the Mg₅Rh₆Tl(011) surface (Immm, No. 71) was studied in an ML model of the study of adsorption in HSE06 (starting from r²SCAN's structures), where its adsorption energy of F by HSE06 equals -1.0 eV.

Within ML-r²SCAN+U, Y2Cu2O5 (Pm) is found to have a mean electron mass of 4 m_e.